crystal  space group  system  method  remark  result
CdZnSnSbAsTe  P-1  -  ML-r2SCAN+rVV10  -  shear modulus 20.5 GPa
MgBPS  Pmm2  -  ML-HSE  -  estimated band gap 1.07 eV
Zr₆OsSb₂  P-62m  -  ML-r²SCAN  -  shear modulus 59 GPa
Sc₈Si₃SbTe₄  P-3  -  ML-r²SCAN  -  energy of formation -1.15 eV/atom
Ca₂Cd₂TeSe₃  C2  V(Ca)  ML-HSE  further charges may be stable  transition level above valence band (0/-1) 1.10 eV
YMgHg₂(3 3 1)  Fm-3m  -  ML-r²SCAN  -  work function 3.77 eV
Sc₄H₂RuC₂SF₄  P-3m1  -  ML-r2SCAN+rVV10  -  energy of formation -2.19 eV/atom
amorphous Zr71Cu29 oxynitride with 24% N  -  -  ML-r²SCAN  a learned potential made the glass  static dielectric constant 24.9
SrAcScO₄  I4mm  Zr(Sc)  ML-HSE  further charges may be stable  transition level above valence band (+1/0) 4.77 eV
SiSe₂(0 0 1)  P2₁/c  from the bulk band edges  ML-HSE  -  ionization energy 6.52 eV
fcc Cu  -  isolated Lu solute atom  ML-r²SCAN  -  heat of solution from its element 0.58 eV
GdBiF₆  Amm2  -  ML-HSE  -  electronic permittivity 2.87
PtN₂S₂  C2/m  O(N)  ML-HSE  further charges may be stable  transition level above valence band (+1/0) 0.55 eV
RhPt₃ZnBi₃(0 0 1)  P4/nmm  -  ML-r²SCAN  -  work function 3.96 eV
Co(0001) on scheelite-type LiYF₄(112)  -  -  ML-r2SCAN+rVV10  this method failed a lab check  work of separation 0.52 J/m²
ScCaOs2Br8  P-1  -  ML-r2SCAN+U+rVV10  -  hole mass 5.1 m_e